Machine-learning estimates, not calculations

At the surrogate HSE06 level, a nearest-neighbor pair of a Ga_i interstitial and Be in place of one Ga atom in wurtzite GaN (space group P63mc) shows a binding energy (positive if they attract) (Be_Ga(-1) + Ga_i(+3) → Be_Ga–Ga_i(+2)) of 4.18 eV.